A fitted model's guesses

When Ba migration by the vacancy mechanism in BaSi2O5 in C2 (charge: 2, path: the easiest) is calculated with ML-r2SCAN on a learned potential's paths, the Em is 1.74 eV.
When Mn3Ti2In6Al13O36 in Cm, No. 8 is calculated with ML-r2SCAN, the enthalpy of formation is -2.79 eV/atom.
When S6H8N4 in P21/c is calculated with ML-HSE06, the estimated band gap is 3.50 eV.
We ran ML-r2SCAN+U on FeB4O7 in Cmcm (remark: without LO-TO splitting) and found that its ω_max(Γ) is 1194 cm⁻¹.
We ran ML-r2SCAN on Zn3Ta2O8 in Cmce and found that its average linear thermal expansion coefficient at 300 K is 6.3 ppm/K.
We ran ML-r2SCAN+U+rVV10 on Cr2Sb2O11(0001) surface in R-3m, No. 166 and found that its surface energy is 0.23 J m⁻².
When amorphous Hf60Al22La14Si4 oxide is calculated with ML-r2SCAN (remark: a learned potential made the glass), the DC dielectric constant is 17.2.
We ran ML-r2SCAN on Rb2Si2O5(130) surface in Cmcm, No. 63 and found that its E_vac − E_VBM is 4.48 eV.
We ran ML-HSE06 on Ba4SrPa2ZnIn2O14 in P-1, No. 2 and found that its ε∞ is 3.95.
When Rh5Sc2(10-17) surface in R-3m, No. 166 is calculated with an ML model of the study of adsorption in HSE06+D4 (starting from r2SCAN's structures), the E_ads(H) from HSE06+D4 is -1.10 eV.
We ran ML-r2SCAN+U and HSE06 on CaCoPO4 in P-1 and found that its ε∞ is 2.99.
We ran ML-HSE06 with spin–orbit coupling on the In0.25Ga0.75Sb–InP0.4375Sb0.5625 heterointerface grown on In0.9375Al0.0625As(001) (remark: this method failed a lab check) and found that its conduction band discontinuity ΔEc (positive if higher in InP0.4375Sb0.5625) is -0.33 eV.
We ran ML-r2SCAN+rVV10 on AuSn(10-10) (P6_3/mmc) grown on SrMg2Sb2(0001) (P-3m1) (remark: this method failed a lab check) and found that its separation work is 0.87 J m⁻².
When Rb5NiO4(111) surface in Pbca, No. 61 is calculated with ML-r2SCAN, the surface energy is 0.29 J m⁻².
When amorphous As10Ge15Se75 is calculated with ML-r2SCAN+rVV10 (remark: a learned potential made the glass), the Young's modulus is 13.0 GPa.
When Sr7Ni3W3O19 in P2/c is calculated with ML-r2SCAN, the ε∞ is 4.53.
When Sr2Fe3O8(112) surface in P-1, No. 2 (from the bulk band edges) is calculated with ML-r2SCAN+U, the E_vac − E_VBM is 5.82 eV.
When Tb3TcO7 in Amm2, No. 38 is calculated with ML-r2SCAN, the valence-band hole effective mass is 5.6 m0.
We ran ML-r2SCAN+rVV10 on bilayer GeSb2S4 (remark: this method failed a lab check) and found that its interfacial work of separation is 0.304 J m⁻².
When Nb6Fe6Co4C5 in I4/mmm, No. 139 is calculated with ML-r2SCAN, the enthalpy of formation is -0.21 eV/atom.
When Zr2Ni6Ga5 in Pm-3, No. 200 is calculated with ML-r2SCAN, the enthalpy of formation is -0.52 eV/atom.
When largely disordered Ga on amorphous Al2O3 with 4.5 O/nm² between them is calculated with ML-r2SCAN (remark: a learned potential made the glass; this method failed a lab check), the effective workfunction Φ_eff is 4.57 eV.
When Sn3Sb2S2O16 in R32, No. 155 is calculated with ML-r2SCAN+rVV10, the estimated band gap is 2.91 eV.
When a Pd-on-Mg substitution in Mg3HgTe4 in P-43m, No. 215 is calculated with ML-r2SCAN+rVV10 with HSE06 band edges (remark: further charges may be stable), the (+/0) thermodynamic transition level above the valence band edge is 0.41 eV.
We ran ML-r2SCAN on Ti2Zn6Mo in P-1, No. 2 and found that its bulk modulus B is 122 GPa.
We ran ML-r2SCAN on La7HfV2Ni4Ru3 in I4/mmm, No. 139 and found that its enthalpy of formation is -0.22 eV/atom.
We ran ML-r2SCAN on Eu3AgIr15Au in R-3m, No. 166 and found that its free-carrier plasma frequency is 2.75 eV.
We ran ML-r2SCAN+rVV10 with HSE06 band edges on a Cu2ZnSnS4(100) (I-4)/BaCu2O2(100) (I4_1/amd) heterostructure and found that its valence band discontinuity ΔEv (positive if higher in Cu2ZnSnS4) is -0.04 eV.
When amorphous 75.4In2O3-24.6SiO2 (mol%) is calculated with ML-r2SCAN+rVV10 (remark: a learned potential made the glass), the Young's modulus is 102 GPa.
When SrB2Se4 in R-3, No. 148 is calculated with ML-r2SCAN and r2SCAN+rVV10, the ε∞ is 4.83.
We ran ML-r2SCAN, without spin-orbit coupling, averaged at 300 K, over all directions on BaAc2Lu2O7 in P2_1, No. 4 and found that its direction-averaged hole mass is 2.56 m0.
We ran ML-r2SCAN+rVV10 on monolayer HfS2 on Ru(11-20) and found that its rigid work of separation is 2.78 J m⁻².